Surrogate-model predictions

Within ML-estimated HSE06, the Be-on-Si substitution in the first coordination shell of P at a site normally held by Si in beta-Si3N4 [P63/m] (remark: shallow levels aren't counted) is found to have a E(+1/0) − E_VBM of 0.06 eV.
Zn at a site normally held by Ti and one N atom in an interstitial position side by side in anatase TiO2 [I41/amd] was studied in ML-predicted HSE06, where its neutral binding energy equals 3.24 eV.
Ga on Zr's site next to interstitial O in HfZrO4 [Pc] (an ordered alloy) was studied in ML-estimated HSE06 (remark: shallow levels aren't counted), where its position of the -1/-3 level above the VBM equals 2.46 eV.
S_i(-2) in zinc-blende CdTe was studied in estimated HSE06, where its migration barrier equals 1.05 eV.
The Cl_S-Ni_i complex in zinc-blende ZnS was studied in ML-HSE06, where its binding energy (positive if they attract) (Cl_S(+1) + Ni_i(0) → Cl_S–Ni_i(+1)) equals 0.13 eV.
The nearest-neighbour pair of Be on the Hf sublattice and a single S atom replacing O in monoclinic HfO2 [P21/c] was studied in surrogate HSE06, where its charge-conserving binding energy for Be_Hf(0) + S_O(+6) → Be_Hf–S_O(+6) equals 4.98 eV.
Ca substituting for Ga beside C in place of one Ga atom in wurtzite GaN [P63mc] was studied in ML-estimated HSE06, where its binding energy associated with C_Ga(+1) + Ca_Ga(-1) → C_Ga–Ca_Ga(0) equals 1.17 eV.
Within ML-HSE06, Ge substituting for Al and an interstitial C atom side by side in α-Al2O3 [R-3c] (remark: shallow levels aren't counted) is found to have a depth of the +2/+1 level below the CBM of 4.86 eV.
Within estimated r2SCAN, the Ag_Al–V_Al complex carrying total charge -5 in AlN [P63mc] (wurtzite) is found to have an activation energy for migration of 2.25 eV.
Within ML-predicted HSE06, Y on the Zn sublattice immediately neighbouring the Br_Se substitutional defect in zinc-blende ZnSe (remark: shallow levels aren't counted) is found to have a ε(+2/0) referenced to the valence band edge of 2.25 eV.
A nearest-neighbor pair of phosphorus at a sulfur site and a hafnium atom occupying a molybdenum site in 2H-MoS2 was studied in ML-estimated HSE06, where its binding energy with pair and constituents neutral equals 0.4 eV.
Interstitial vanadium (V, which isn't a vacancy) next to interstitial vanadium (V, which isn't a vacancy) in diamond cubic Si [Fd-3m] was studied in ML-HSE06, where its binding energy (positive if they attract) (vanadium_i(0) + vanadium_i(+1) → vanadium_i–vanadium_i(+1)) equals 1.26 eV.
A complex of a single Fe interstitial and substitutional O on the C site at nearest-neighbour separation in C [Fd-3m] was studied in ML-HSE06, where its fixed-charge binding energy (q = -1) equals 4.92 eV.
Within surrogate r2SCAN, Sr on interstitial sites in charge state +2 in Y3Al5O12 (garnet) is found to have a long-range migration barrier of 1.07 eV.
Mo on Ga's site next to Sc on Ga's site in cubic GaP was studied in estimated HSE06 (remark: shallow levels aren't counted), where its transition level above valence band (+2/+1) equals 0.33 eV.
Within ML-predicted HSE06, the first-neighbour pair formed by Y at a site normally held by Ga and one Na atom in place of a host Ga atom in β-Ga2O3 (remark: shallow levels aren't counted) is found to have a thermodynamic +1/0 level above the valence band of 0.59 eV.
A vacancy of Si next to interstitial F in α-quartz SiO2 was studied in ML-estimated HSE06 (remark: shallow levels aren't counted), where its ε(+1/0) − E_V equals 1.54 eV.
Diffusing Pd interstitials carrying total charge +2 in YF3 [Pnma] (orthorhombic) was studied in surrogate HSE06, where its migration enthalpy equals 1.87 eV.
Within ML-HSE06, a nearest-neighbor pair of a S_O substitution and a N atom occupying an O site in cubic Sc2O3 [Ia-3] is found to have a E_B (neutral) of 0.37 eV.
Within ML-HSE06, In at a site normally held by Ge with Zn substituting for Ge as its nearest neighbour in germanium is found to have a binding energy for In_Ge(-1) + Zn_Ge(-2) + 2 h⁺ → In_Ge–Zn_Ge(-1) of 0.06 eV.
Sb(i)^-1 in rhombohedral LiTaO3 was studied in estimated r2SCAN, where its migration barrier equals 0.75 eV.
A complex of Sn at a Zn site and interstitial Fe in wurtzite ZnO was studied in ML-predicted HSE06, where its binding energy (Fermi level at the valence band's top) equals -2.11 eV.
Ru on Ge's site next to interstitial vanadium (V, which isn't a vacancy) in zinc-blende SiGe [F-43m] (an ordered alloy) was studied in estimated HSE, where its binding energy (positive if they attract) (Ru_Ge(0) + vanadium_i(+1) → Ru_Ge–vanadium_i(+1)) equals 1 eV.
Sn substituting Si and migrating via a Si vacancy in the +2 charge state in 3C-SiC was studied in ML-r2SCAN, where its migration barrier equals 7.27 eV.
Within ML-predicted HSE06, the Ca_Ga-V_As pair in zinc-blende GaAs [F-43m] is found to have a binding energy (positive if they attract) (Ca_Ga(-1) + v_As(-1) → Ca_Ga–v_As(-2)) of 0.61 eV.
The Si_O-Zr_In pair in bixbyite In2O3 [Ia-3] was studied in ML-estimated HSE06 (remark: shallow levels aren't counted), where its +5/+3 ionization level above the VBM equals 1.56 eV.
Within ML-estimated r2SCAN, Ag_Si + V_Si complex in NiSi2 (fluorite-type) is found to have a kinetic barrier to long-range diffusion of 2.04 eV.
Within estimated r2SCAN, Pd(i) [0] in CaF2 (fluorite-type) is found to have a migration barrier of 0.87 eV.
Interstitial Fe atoms in the +1 charge state in GeO2 (α-quartz) was studied in ML-predicted r2SCAN, where its migration barrier equals 0.21 eV.
Within estimated HSE06, one W atom in place of a host Zn atom and the Ti-on-Zn substitution side by side in cubic ZnTe (remark: shallow levels aren't counted) is found to have a +2/+1 thermodynamic level (from VBM) of 0.63 eV.
Within estimated r2SCAN, the Co interstitial with charge +1 in Cu2O [Pn-3m] (cuprite) is found to have a diffusion barrier of 0.44 eV.
Within ML-HSE06, the Mg_Si substitutional defect directly beside Li at a site normally held by Zr in zircon, ZrSiO4 is found to have a pair binding energy for a Fermi level at mid-gap of -1.84 eV.